Ge24Te32Se23S21 glass (at.%) / ML-r2SCAN+rVV10 (remark: a learned potential made the glass) / tensile modulus 17 GPa
As26Sb26Te48 glass (at.%) / ML-r2SCAN+rVV10 (remark: a learned potential made the glass) / tensile modulus 22 GPa
SnO2-In2O3-ZnO glass (molar ratio 83.8:11.7:4.5) / ML-r2SCAN+rVV10 (remark: a learned potential made the glass) / tensile modulus 124 GPa
Hf0.9Al0.05Si0.05O1.07N0.6 glass / ML-r2SCAN+rVV10 (remark: a learned potential made the glass) / tensile modulus 163 GPa
HfO2–ZrO2–SiO2–Ta2O5 glass (79.6 mol% HfO2, 12.2 mol% ZrO2, 6.1 mol% SiO2, 2 mol% Ta2O5) / ML-r2SCAN+rVV10 (remark: a learned potential made the glass) / tensile modulus 143 GPa
Si48Se25S27 glass (at.%) / ML-r2SCAN+rVV10 (remark: a learned potential made the glass) / tensile modulus 29 GPa
Si48P15H37 glass (at.%, 2.160 g/cc) / ML-r2SCAN+rVV10 (remark: a learned potential made the glass) / tensile modulus 74 GPa
Al2O3–HfO2–ZrO2 glass (26.6 mol% Al2O3, 48.1 mol% HfO2, 25.3 mol% ZrO2) / ML-r2SCAN+rVV10 (remark: a learned potential made the glass) / tensile modulus 150 GPa
glassy Ca58Mg42 (at.%) / ML-r2SCAN meta-GGA (remark: a learned potential made the glass; the modulus is about 15% above a fully relaxed glass's) / tensile modulus 21 GPa
SiO2–B2O3–La2O3 glass (85.1 mol% SiO2, 8 mol% B2O3, 6.9 mol% La2O3) / ML-r2SCAN+rVV10 (remark: a learned potential made the glass) / tensile modulus 57 GPa
WO3–ZnO–ZrO2 glass (61 mol% WO3, 27 mol% ZnO, 12 mol% ZrO2) / ML-r2SCAN+rVV10 (remark: a learned potential made the glass) / tensile modulus 48 GPa
TeO2–Bi2O3–TiO2 glass (83.1 mol% TeO2, 9.3 mol% Bi2O3, 7.7 mol% TiO2) / ML-r2SCAN+rVV10 (remark: a learned potential made the glass) / tensile modulus 45 GPa
Ag4Si66Se30 glass (at.%) / ML-r2SCAN+rVV10 (remark: a learned potential made the glass) / tensile modulus 63 GPa
MgO0.44N0.37 glass / ML-r2SCAN+rVV10 (remark: a learned potential made the glass) / tensile modulus 110 GPa
Ge21As47S32 glass (at.%) / ML-r2SCAN+rVV10 (remark: a learned potential made the glass) / tensile modulus 27 GPa
Si80In20 glass / ML-r2SCAN+rVV10 (remark: a learned potential made the glass) / tensile modulus 86 GPa
Zr0.91Li0.09O0.27N1.07 glass / ML-r2SCAN+rVV10 (remark: a learned potential made the glass) / tensile modulus 149 GPa
Sn40Ti33Te27 glass (at.%) / ML-r2SCAN+rVV10 (remark: a learned potential made the glass) / tensile modulus 49 GPa
ZnO–MgO–SnO2–In2O3 glass (50.8 mol% ZnO, 27.5 mol% MgO, 15.9 mol% SnO2, 5.8 mol% In2O3) / ML-r2SCAN+rVV10 (remark: a learned potential made the glass) / tensile modulus 111 GPa
amorphous Sb31S54Te15 / ML-r2SCAN+rVV10 (remark: a learned potential made the glass) / tensile modulus 21 GPa
amorphous Hf67Si20La13 oxide / ML-r2SCAN+rVV10 (remark: a learned potential made the glass) / tensile modulus 118 GPa
Al2O3–Ta2O5 glass (79 mol% Al2O3, 21 mol% Ta2O5) / ML-r2SCAN+rVV10 (remark: a learned potential made the glass) / tensile modulus 145 GPa
Nb2O5–BaO glass (58.7 mol% Nb2O5, 41.3 mol% BaO) / ML-r2SCAN+rVV10 (remark: a learned potential made the glass) / tensile modulus 55 GPa
Ge23Te41Se36 glass (at.%) / ML-r2SCAN+rVV10 (remark: a learned potential made the glass) / tensile modulus 17 GPa